Machine-learning estimates, not calculations

Crystal	Case	Theory	Remark	0/-1 charge-state transition energy above the VBM [eV]
m-HfO2	Ti-on-Hf substitution as a nearest neighbour of substitutional Te on the O site	ML-estimated HSE06	shallow levels aren't counted	3.89